According to ML-r²SCAN+rVV10, Fm-3m Pt(100) on P42/mnm GeO2(100) has an interface dipole of -0.43 eV. At the ML-r²SCAN level, Fe8Ga3P18 (P-3m1, no. 164) shows a cohesive energy of 3.97 eV/atom. According to ML-r²SCAN, GaScN2 (Pmc21) (at 300 K) has a median lifetime (heat carriers) of 24.9 ps. At the ML-r²SCAN level, CaMgSnY (C2/m, no. 12) shows an interband ε2 (1.5 eV) of 18.6.